Within ML-hybrid DFT (HSE06), the As_i defect in gallium monoarsenide (F-43m) (remark: further charges may be stable) is found to have a (0/−) acceptor level above the valence band of 0.98 eV.

Within ML-DFT (r2SCAN), ZnBe2Se2S (Imm2) is found to have a high-frequency dielectric constant ε∞ (r2SCAN) of 5.64.

Within ML-r2SCAN+U, Li6Fe16Ni9O38 (P-1) is found to have an electron effective mass m* of 2.64 m_e.

Within ML-r2SCAN+rVV10, C14H20O3 (P-1) is found to have a formation enthalpy of -0.24 eV/atom.